Approximate values from a learned model for known or invented materials.

formula & space group & case & method & remark & result \\
\hline
Pd4YB2 & P42/mnm & - & ML-r2SCAN meta-GGA & - & shear modulus of elasticity 57 GPa \\
V2Se9(110) [C2/c]/SnO2(100) [P42/mnm] & - & - & ML-r2SCAN+rVV10 with HSE06 band edges & - & hole barrier from V2Se9 into SnO2 2.53 eV \\
In0.0625Al0.9375Sb/In0.9375Al0.0625As0.625P0.375 heterostructure (substrate: AlSb(110)) & - & - & ML-HSE06 + SOC & this method failed a lab check & electron barrier from In0.0625Al0.9375Sb into In0.9375Al0.0625As0.625P0.375 -1.38 eV \\
1L-PtSe2/Cr(110) interface & - & - & ML-r2SCAN+rVV10 with HSE06 band edges & this method failed a lab check & electron barrier height 1.24 eV \\
GeS2 & I41/acd & C on S's site & ML-r2SCAN+rVV10 with HSE06 band edges & further charges may be stable & (0/+1) charge transition level above the VBM 1.08 eV \\
amorphous Si0.71Ta0.21Ti0.08O1.833N0.181 & - & - & an ML model of a learned potential & - & dens. 3.38 g/cm³ \\
LaScO3/KNb0.25Sb0.75O3 heterostructure (substrate: Sr0.5Ca0.5Zr0.5Ti0.5O3(001)) & - & - & an ML model of a dielectric-dependent hybrid + SOC & this method failed a lab check & hole barrier from LaScO3 into KNb0.25Sb0.75O3 0.51 eV \\
Ag5Ga2 & C2/c & - & ML-r2SCAN+rVV10 & - & plasma energy 6.30 eV \\
Gd2FrI7 & Fmm2 & - & ML-r2SCAN+rVV10 & - & static relative permittivity 7.8 \\
Cr3Co3BPd6 & Pmc21 & - & ML-r2SCAN meta-GGA & - & shear modulus of elasticity 63 GPa \\
InYF6 & Fm-3m & yttrium on the fluorine site (Y_F) & ML-r2SCAN with HSE06 band edges & further charges may be stable & (-1/0) charge transition level above the VBM 6.99 eV \\
1L-WSi2N4/ZrTe2 interface & - & - & ML-r2SCAN+rVV10 & - & unrelaxed work of adhesion 0.27 J m⁻² \\
Pd6TaSr2 & Fm-3m & - & ML-r2SCAN meta-GGA & - & predicted band gap 0.00 eV \\
Ag2HfLi5RbTe3S3 & P3121 & - & ML-r2SCAN+rVV10 & - & average electron effective mass 0.83 m0 \\
LaInO3/BiLuO3 on KTaO3(001) & - & - & an ML model of a dielectric-dependent hybrid + SOC & this method failed a lab check & hole barrier from LaInO3 into BiLuO3 -0.89 eV \\
3C-SiC(110)/Zr5Si3 interface & - & - & ML-r2SCAN meta-GGA & - & interface energy 2.10 J m⁻² \\